Task: estimate the ML-r2SCAN+rVV10 with HSE06 band edges result for a PdCoO₂(011̄2) contact on MoSe₂(0001) (remark: this method failed a lab check).
Answer: n-type SBH 0.6 eV